Machine-learning estimates, not calculations

a Mn2Au (001)/triclinic HfZrO4 (001) [baddeleyite (001)] junction was studied in surrogate r²SCAN+rVV10 (remark: this method failed a lab check: work of separation), where its separation work equals 1.78 J m-2.
Within surrogate r²SCAN+rVV10, a FeCo (110)/AuZn (110) junction is found to have a separation work of 3.39 J m-2.
Within surrogate r²SCAN+rVV10, Zn (0001) in contact with C (111) (diamond type) (remark: this method failed its lab check) is found to have an ideal work of separation (W_sep) of 0.67 J m-2.
a CuTe (001)/Ca3AsN (110) junction was studied in surrogate r²SCAN+rVV10 (remark: this method failed a lab check: work of separation), where its separation work equals 0.66 J m-2.
Within surrogate r²SCAN+rVV10, a Th (111)/W5Si3 (110) junction is found to have a separation work of 3.49 J m-2.
Within surrogate r²SCAN+rVV10, a LaNi2 (100)/ZnO (10-10) junction (remark: this method failed a lab check: work of separation) is found to have a separation work of 2.23 J m-2.
Within surrogate r²SCAN+rVV10, a ScPt (111)/HoRh (100) junction is found to have a separation work of 3.79 J m-2.
Cmcm Pd3S(001) on I4/mmm Na2HgO2(110) was studied in surrogate r²SCAN+rVV10 (remark: this method failed a lab check: work of separation), where its separation work equals 1.07 J m-2.
Within surrogate r²SCAN+rVV10, Sc (0001) in contact with rock salt-type KBr (110) (remark: this method failed a lab check: a work of adhesion's change between two substrates) is found to have an ideal work of separation (W_sep) of 0.64 J m-2.
a Lu (10-10)/CaZn2P2 (0001) junction was studied in surrogate r²SCAN+rVV10 (remark: this method failed a lab check: work of separation), where its separation work equals 2.35 J m-2.
a LaSb (100)/LaMg3 (111) junction was studied in surrogate r²SCAN+rVV10, where its separation work equals 1.18 J m-2.
Ag (111) in contact with Mo-ended rhombohedral MoB2-type MoB2 (0001) was studied in surrogate r²SCAN+rVV10 (remark: this method has passed no lab check, and failed one on pairs that react), where its ideal work of separation (W_sep) equals 3.04 J m-2.
a MoP (10-10)/La3TaO7 (110) junction was studied in surrogate r²SCAN+rVV10 (remark: this method failed a lab check: work of separation), where its separation work equals 1.34 J m-2.
a RbYS2 (11-20)/Li2CN2 (101) junction was studied in surrogate r²SCAN+rVV10, where its separation work equals 0.55 J m-2.
Within surrogate r²SCAN+rVV10, a CaAg (001)/BeAl2O4 (100) junction (remark: this method failed a lab check: work of separation) is found to have a separation work of 2.51 J m-2.
Within surrogate r²SCAN+rVV10, Pnma HfSi(210) on P4/mmm TiAlN2(001) [rock salt (100)] is found to have a separation work of 2.17 J m-2.